Surrogate-model predictions

With surrogate DFT-r2SCAN, we obtain for Na migration by the interstitial mechanism in LiTaO3 in R3c (rhombohedral, charge +1) a migration barrier of 1.77 eV.

With ML-predicted DFT-r2SCAN, we obtain for Y migration by the vacancy mechanism in HfO2 in P21/c (monoclinic, on Hf's site, paired with a vacancy of Hf, charge -5) a migration barrier of 2.74 eV.

Calculations on N migration by the interstitial mechanism in ZnO in P63mc (wurtzite, charge +3) with ML-DFT-r2SCAN yield a migration barrier of 1.38 eV.

With ML-DFT-HSE06, we obtain for Be migration by the interstitial mechanism in SnO in P4/nmm (tetragonal, charge +2) a migration barrier of 0.8 eV.

With ML-DFT-r2SCAN, we obtain for diffusion of interstitial La in ordered zinc-blende Si₀.₅Ge₀.₅ (+1 charge state) a migration barrier of 1.68 eV.

Calculations on diffusion of interstitial S in zinc-blende CdTe (neutral) with ML-predicted DFT-r2SCAN yield a migration barrier of 0.57 eV.

Calculations on diffusion of interstitial Cr in cuprite Cu₂O (neutral) with estimated DFT-HSE06 yield a migration barrier of 0.83 eV.

Calculations on diffusion of interstitial Si in rhombohedral LaAlO₃ (+2 charge state) with ML-predicted DFT-r2SCAN yield a migration barrier of 1.75 eV.

With ML-predicted DFT-r2SCAN, we obtain for V_Zn-mediated Mn_Zn diffusion in zinc-blende ZnSe (-2 charge state) a migration barrier of 1.37 eV.

With estimated DFT-r2SCAN, we obtain for V_Mo-mediated Nb_Mo diffusion in bcc Mo a migration barrier of 1.5 eV.

With surrogate DFT-r2SCAN, we obtain for diffusion of interstitial Au in anatase TiO₂ (+2 charge state) a migration barrier of 1.35 eV.

Calculations on diffusion of interstitial Mo in 3C-SiC (+4 charge state) with ML-DFT-r2SCAN yield a migration barrier of 3.02 eV.

Calculations on Fe migration by the interstitial mechanism in Si2N2O in Cmc21 (orthorhombic, charge +1) with surrogate DFT-r2SCAN yield a migration barrier of 0.46 eV.

Calculations on diffusion of interstitial Ni in wurtzite GaN (+1 charge state) with ML-DFT-r2SCAN yield a migration barrier of 0.79 eV.

With ML-estimated DFT-HSE06, we obtain for Ar migration by the interstitial mechanism in HfSiO4 in I41/amd (zircon-type, charge 0) a migration barrier of 0.13 eV.

Calculations on diffusion of interstitial Fe in zinc-blende ZnTe (+2 charge state) with ML-predicted DFT-r2SCAN yield a migration barrier of 0.66 eV.